According to ML-r²SCAN+rVV10 with HSE06 band edges, Tm on Au's site in Au2CdSiTe4 in P21 (remark: further charges may be stable; 4f levels left out) has a donor ionization energy (+1/0) of 0.50 eV.